crystal & symmetry & method & bulk modulus [GPa] \\
\hline
In14Rb2Si3O28 & R32 & ML-r2SCAN+rVV10 & 126 \\